ML estimates for materials that may not exist.

ML-r2SCAN+rVV10 run on P4mm BaTiO3(110) on Cmcm ZrGe2(010) (remark: this method failed a lab check) finished: work of interfacial separation = 1.93 J/m²
ML-DFT (r2SCAN) run on MoTaN2 (P-6m2, no. 187), neutral N vacancy, N-rich finished: formation energy E_f = 0.92 eV
ML-r2SCAN+rVV10 run on film of Cu3Sn(001) (Pmmn) on Cu(111) (Fm-3m) (remark: this method failed a lab check) finished: work of interfacial separation = 2.63 J/m²
ML-r2SCAN+rVV10 run on Y2U2S3 (C2/m, no. 12) finished: incompressibility = 81 GPa
ML-DFT (PBEsol) run on Pt6Zn4Mg5Hf3Lu2 (Cmcm, no. 63) finished: intrinsic resistivity at 300 K = 47 μΩ cm
ML-DFT (r2SCAN) run on Zr2GeO2 (P-3m1, no. 164) finished: plasma energy = 2.99 eV
ML-r2SCAN and HSE06 run on Al4MnOSe6 (P63mc) finished: ε_∞ = 5.01
ML-DFT (r2SCAN) run on Sn4Sc5La15Te16 (Cmme, no. 67) finished: incompressibility = 57 GPa
ML-r2SCAN+rVV10 run on Nb2Sb (P4/nmm, no. 129) finished: ΔE_f = -0.25 eV atom⁻¹
ML-r2SCAN+rVV10 run on InBeAgO3 (P21/m, no. 11) finished: average lattice thermal conductivity κ_L at room temperature without isotope scattering (Boltzmann transport equation, r2SCAN) = 10.5 W m-1 K-1
ML-DFT (r2SCAN) run on Ti3CaGe4(0 0 1) surface (Fmmm, no. 69) finished: E_ads of HCOO (r2SCAN) = -2.99 eV
ML-DFT (r2SCAN) run on Fe2Co2Pd(0 0 1) surface (I4/mmm, no. 139) finished: workfunction = 4.51 eV
ML-DFT (r2SCAN) run on GaIrRhV (I-4m2, no. 119) finished: incompressibility = 252 GPa
an ML model of the study of a defect (r2SCAN+rVV10, against HSE06's band edges) run on InSeF (P21/c), Fe on In's site (remark: further charges may be stable) finished: defect formation energy E_f (E_F at midgap, most favorable chemical potentials) = 0.84 eV
ML-DFT (PBEsol) run on Hf2PC2N4 (Pmmm, no. 47) finished: intrinsic resistivity at 300 K = 37.0 μΩ cm
ML-DFT (r2SCAN) run on Sc35MnFe3Ir14Pb7 (I4/mcm) finished: incompressibility = 96 GPa
ML-DFT (r2SCAN) run on La2Ir4AlSn3 (P-4m2) finished: plasma energy = 3.50 eV
ML-r2SCAN+U run on NbTaMnO6 (P42nm, no. 102) finished: incompressibility = 190 GPa
ML-DFT (r2SCAN) run on Zn2Ni3P (R-3m, no. 166) finished: plasma energy = 4.74 eV
ML-DFT (r2SCAN) run on Pu2Zr2O7 (C2/m) finished: electron band mass = 7.1 mₑ
ML-DFT (r2SCAN) run on Re9Nb2Ti9Ge4C3 (Cm, no. 8) finished: predicted band gap E_g = 0.00 eV
ML-HSE06+SOC run on HgxCd1−xS (x = 0.4375)/In0.625Ga0.375As0.8125P0.1875 heterojunction, (001) orientation, at the in-plane lattice constant of InP (remark: this method failed a lab check) finished: valence-band offset (Hg0.4375Cd0.5625S minus In0.625Ga0.375As0.8125P0.1875) = -0.87 eV
ML-r2SCAN+rVV10 with HSE06 band edges run on La2O2Se(0001) (P-3m1) with a Ca2Ge(100) (Pnma) overlayer finished: valence-band offset (Ca2Ge minus La2O2Se) = 2.48 eV
ML-DFT (r2SCAN) run on AlMn3La4Ge4B12(1 3 0) surface (C222, no. 21) finished: surface energy per unit area = 1.39 J/m²